{"compound": "CdYbNa₂Sb₂", "space_group": "#26", "system": "(110)-oriented surface", "method": "ML-r²SCAN+rVV10", "surface energy per unit area [J/m^2]": 0.6}
{"compound": "amorphous SiO₂–HfO₂ dielectric stack incorporating a layer of Lu–Nd–O with cation fractions of 75% Lu and 25% Nd", "method": "ML-r2SCAN", "remark": "a learned potential made the glass; this method failed a lab check; the HfO2 is largely crystalline", "change in threshold voltage [V]": -0.33}
{"compound": "Mg₂SiS₄", "space_group": "#227", "method": "ML-HSE06, on the structure from r²SCAN+U", "ion-clamped dielectric constant": 5.1}
{"compound": "film of CuZn(110) on Ti-terminated Ti₃AlC₂(0001) (312 MAX type)", "method": "ML-r²SCAN+rVV10", "remark": "this method failed a lab check", "ideal work of separation (W_sep) [J/m^2]": 4.0}
{"compound": "YHfF7", "space_group": "P21", "method": "ML-r2SCAN", "static dielectric constant κ": 7}
{"compound": "film of Ta₃Ru on a-Al₂O₃, with 7 O/nm² at the interface", "method": "ML-r2SCAN", "remark": "a learned potential made the glass", "unrelaxed work of separation [J/m^2]": 2.2}
{"compound": "ZrMgIn2", "space_group": "Pbam", "method": "ML-r2SCAN", "shear modulus of elasticity [GPa]": 52}
{"compound": "KNbO₃/Ba₀.₅Sr₀.₅Hf₀.₂₅Ti₀.₇₅O₃ heterostructure, (001) orientation, at the in-plane lattice constant of SrHf₀.₂₅Ti₀.₇₅O₃", "method": "an ML model of a dielectric-dependent hybrid+SOC", "remark": "this method failed a lab check", "valence band offset of KNbO₃ with respect to Ba₀.₅Sr₀.₅Hf₀.₂₅Ti₀.₇₅O₃ [eV]": 0.0}
{"compound": "sodium zinc orthophosphate", "space_group": "#14", "system": "C at the O position", "method": "ML-HSE06", "remark": "further charges may be stable", "(+1/0) defect level above the top of the valence band [eV]": 2.8}
{"compound": "Si–Y–La–Zn–O glass (13.1 at.% Si, 10.7 at.% Y, 9.6 at.% La, 5 at.% Zn and 61.6 at.% O)", "method": "ML-r²SCAN+rVV10", "remark": "a learned potential made the glass", "tensile modulus [GPa]": 88}
{"compound": "TaNa₇O₆", "space_group": "#146", "system": "Na and Ta on each other's sites, charge: 0", "method": "ML-r2SCAN", "swap energy ΔE_swap for two nearby atoms [eV]": 2.5}
{"compound": "Al₇Co₂Fe₅", "space_group": "#65", "method": "ML-r2SCAN", "ωp [eV]": 2.7}
{"compound": "CsAsSe6", "space_group": "Pmn21", "system": "neutral Se vacancy, Se-rich", "method": "ML-r²SCAN+rVV10", "ΔEf [eV]": 0.5}
{"compound": "Mo₈Si₁₅", "space_group": "#67", "method": "ML-r2SCAN", "estimated Eg [eV]": 0.0}
{"compound": "Ba2GePoO6", "space_group": "Fm-3m", "method": "ML-r2SCAN", "estimated Eg [eV]": 1.7}
{"compound": "NiSO₃", "space_group": "#62", "system": "(101)-oriented surface", "method": "an ML model of the study of adsorption in HSE06 (starting from r²SCAN's structures)", "adsorption energy E_ads of H at the HSE06 level [eV]": 0.5}
{"compound": "CuBSe₂", "space_group": "#33", "system": "Be at the B position", "method": "ML-r²SCAN with HSE06 band edges", "remark": "further charges may be stable", "(0/-1) defect level above the top of the valence band [eV]": 0.1}
{"compound": "Co5Zn", "space_group": "Cmmm", "method": "ML-r2SCAN", "shear modulus of elasticity [GPa]": 77}
{"compound": "ScCu deposited on BAs(110)", "method": "ML-r2SCAN", "interfacial energy [J/m^2]": -0.9}
{"compound": "In₂O₂F₆", "space_group": "#69", "system": "Mg at the In position", "method": "ML-r²SCAN with HSE06 band edges", "remark": "further charges may be stable", "(0/-1) defect level above the top of the valence band [eV]": 2.3}
{"compound": "film of Pt₃Si on a-SiO₂", "method": "ML-r2SCAN", "remark": "a learned potential made the glass; this method failed a lab check", "effective work function [eV]": 4.9}
{"compound": "HfTm₁₃Ge₇Se₇", "space_group": "#146", "system": "(01-15)-oriented surface", "method": "ML-RPBE", "*CO adsorption energy ΔE from RPBE [eV]": -1.1}
{"compound": "amorphous SiO2/HfO2 with an oxide layer of 75% Al and 25% Te", "method": "ML-r2SCAN", "remark": "a learned potential made the glass; this method failed a lab check; the HfO2 is largely crystalline", "change in threshold voltage [V]": -0.07}
{"compound": "InAs₀.₅P₀.₅/In₀.₆₈₇₅Al₀.₃₁₂₅As heterostructure, (001) orientation, at the in-plane lattice constant of InAs₀.₈₇₅P₀.₁₂₅", "method": "ML-HSE06+SOC", "remark": "this method failed a lab check", "valence band offset of InAs₀.₅P₀.₅ with respect to In₀.₆₈₇₅Al₀.₃₁₂₅As [eV]": -0.1}